Estimated by a model fitted to DFT

Ba$_{3}$SnO(100) on a Rb$_{2}$PtC$_{2}$(10$\bar{1}$0) substrate; ML-r2SCAN+rVV10 (remark: this method failed a lab check: work of separation); work of separation per unit area: 0.62 J m-2
MgAl$_{2}$O$_{4}$(100) on a BiOI(001) substrate; ML-r2SCAN+rVV10; work of separation per unit area: 0.35 J m-2
RbHoSe$_{2}$(11$\bar{2}$0) on a Ge(100) substrate; ML-r2SCAN+rVV10; work of separation per unit area: 0.91 J m-2
ThO$_{2}$(110) on a Sn$_{2}$S$_{3}$(101) substrate; ML-r2SCAN+rVV10; work of separation per unit area: 0.53 J m-2
Fe(111) on a Sm$_{2}$O$_{2}$Te(101) substrate; ML-r2SCAN+rVV10 (remark: this method failed a lab check: work of separation); work of separation per unit area: 1.83 J m-2
P63/mmc La(0001) on C2/c Ta2O5(110); ML-r2SCAN+rVV10 (remark: this method failed a lab check: work of separation); work of separation per unit area: 2.36 J m-2
TaN(10$\bar{1}$0) [P$\bar{6}$2m] on an YPO$_{4}$(110) substrate; ML-r2SCAN+rVV10 (remark: this method failed a lab check: work of separation); work of separation per unit area: 2.43 J m-2
rhombohedral lithium cobalt oxide (10-14) deposited on orthorhombic barium magnesium fluoride (010); ML-r2SCAN+rVV10; work of separation per unit area: 0.86 J m-2
P63/mmc Ti3AlC2(0001) on Fd-3m HfMo2(100); ML-r2SCAN+rVV10; work of separation per unit area: 4.18 J m-2
Ti$_{2}$Se(110) on a NdCd(110) substrate; ML-r2SCAN+rVV10; work of separation per unit area: 2.47 J m-2
SiC$_{2}$N$_{4}$(100) on a Rb$_{2}$HgO$_{2}$(001) substrate; ML-r2SCAN+rVV10; work of separation per unit area: 0.41 J m-2
ErAs(100) on a CsAu(110) substrate; ML-r2SCAN+rVV10 (remark: this method failed a lab check: work of separation); work of separation per unit area: 0.64 J m-2